Task: estimate the ML-r²SCAN result for Sc₂Tm₂TeAlZn₂ [#115] (remark: 4f levels left out).
Answer: estimated band gap 0.00 eV

Task: estimate the ML-r2SCAN+rVV10 result for AgYTe₂(001) covered by BaO(100) (remark: this method failed a lab check).
Answer: work of separation 0.84 J/m²